Estimates, from a fitted model

Table. ML-estimated shear modulus [GPa].
La<sub>4</sub>SrO<sub>7</sub> | 52
YZr3 | 35.0
Fe<sub>3</sub>O | 45.0
Ag<sub>2</sub>AlO<sub>2</sub> (space group Cmmm) | 45.5